According to ML-HSE06 hybrid DFT, WP<sub>2</sub>O<sub>8</sub> in P2<sub>1</sub>2<sub>1</sub>2 has an electronic contribution to the dielectric constant of 2.98.

At the ML-r²SCANh level, Gd<sub>3</sub>NCl<sub>6</sub> in P-1 shows an electronic contribution to the dielectric constant of 3.58.

At the ML-PBEsol+U level, Lu4WS3O16 in C2/c shows an electronic contribution to the dielectric constant of 3.61.

According to ML-r2SCAN meta-GGA, Bi<sub>3</sub>AlO<sub>6</sub> in R-3 has a r2SCAN-calculated ε<sub>inf</sub> of 5.48.

At the ML-r²SCANh level, LiNbTe2 in P63/mmc shows an electronic contribution to the dielectric constant of 13.8.

At the ML-HSE06 hybrid DFT level, UO<sub>2</sub>(SeO<sub>3</sub>) in P2<sub>1</sub>/m shows an electronic contribution to the dielectric constant of 3.54.

According to ML-HSE06 hybrid DFT, Ca3Mn2Zr4O14 in C2/c has an electronic contribution to the dielectric constant of 3.96.

At the ML-r2SCAN meta-GGA level, CoRhTiSe4 in Cm shows a r2SCAN-calculated ε<sub>inf</sub> of 22.7.

At the ML-r2SCAN meta-GGA level, La2MgZrO6 in P21/c shows an electronic contribution to the dielectric constant of 4.40.

At the ML-HSE06 hybrid DFT level, Sr<sub>14</sub>Mg<sub>2</sub>Ge<sub>7</sub> in P2 shows an electronic contribution to the dielectric constant of 14.1.

At the ML-HSE06 hybrid DFT level, Sr3Ga3TaSi2O14 in P321 shows an electronic contribution to the dielectric constant of 3.11.

At the ML-HSE06 hybrid DFT level, Ca<sub>2</sub>ZrSnGe<sub>2</sub>O<sub>10</sub> in Pna2<sub>1</sub> shows an electronic contribution to the dielectric constant of 3.31.

At the ML-HSE06 hybrid DFT level, ZnNiF6 in R-3 shows an electronic contribution to the dielectric constant of 3.25.

According to ML-r2SCAN meta-GGA, Lu<sub>2</sub>HfO<sub>5</sub> in Cmcm has an electronic contribution to the dielectric constant of 3.63.

According to ML-r2SCAN meta-GGA, BaSb2TeO9 in C2/m has an electronic contribution to the dielectric constant of 3.36.

At the ML-HSE06 hybrid DFT level, SrBaMo<sub>2</sub>O<sub>8</sub> in I-4m2 shows an electronic contribution to the dielectric constant of 2.88.

According to ML-r2SCAN meta-GGA, Ba2Ga2O5 in Ima2 has an electronic contribution to the dielectric constant of 3.91.

According to ML-HSE06 hybrid DFT, Cs<sub>4</sub>Zr<sub>2</sub>TiCoO<sub>10</sub> in Pmn2<sub>1</sub> has an electronic contribution to the dielectric constant of 3.60.

At the ML-r2SCAN meta-GGA level, Li<sub>2</sub>MgZrO<sub>4</sub> in Imm2 shows a r2SCAN-calculated ε<sub>inf</sub> of 3.68.

At the ML-r2SCAN meta-GGA level, RbK2YF6 in #14 shows an electronic contribution to the dielectric constant of 1.93.

At the ML-r2SCAN meta-GGA level, Bi<sub>24</sub>As<sub>2</sub>O<sub>41</sub> in P222 shows an electronic contribution to the dielectric constant of 5.73.

At the ML-r2SCAN meta-GGA level, CdInSbTe in R3m shows a r2SCAN-calculated ε<sub>inf</sub> of 11.0.

According to ML-r²SCAN and r²SCAN+rVV10, Li<sub>2</sub>LaYSe<sub>4</sub> in P2/m has an electronic contribution to the dielectric constant of 6.05.

At the ML-HSE06 hybrid DFT level, SmGaO<sub>3</sub> in C2 shows an electronic contribution to the dielectric constant of 3.67.

According to ML-r2SCAN meta-GGA, Na2BiSbS4 in P21/m has an electronic contribution to the dielectric constant of 7.85.

According to ML-r2SCAN meta-GGA, Ca<sub>4</sub>BeAl<sub>7</sub>O<sub>3</sub>(BO<sub>3</sub>)<sub>8</sub>F in R3 has an electronic contribution to the dielectric constant of 2.45.

At the ML-HSE06 hybrid DFT level, MgLaInO4 in Imma shows an electronic contribution to the dielectric constant of 3.63.

According to ML-HSE06 hybrid DFT, KBa4(BO3)3 in Ama2 has an electronic contribution to the dielectric constant of 2.99.

At the ML-r2SCAN meta-GGA level, CdZnO2 in P-4m2 shows an electronic contribution to the dielectric constant of 5.93.

At the ML-r2SCAN meta-GGA level, BiTaO<sub>2</sub>(SeO<sub>3</sub>)<sub>2</sub> in Aem2 shows a r2SCAN-calculated ε<sub>inf</sub> of 4.52.

At the ML-r2SCAN meta-GGA level, ZnTiOC in Pna2<sub>1</sub> shows a r2SCAN-calculated ε<sub>inf</sub> of 7.70.

According to ML-r²SCANh, Tl<sub>2</sub>Te<sub>2</sub>O<sub>7</sub> in Imma has an electronic contribution to the dielectric constant of 5.10.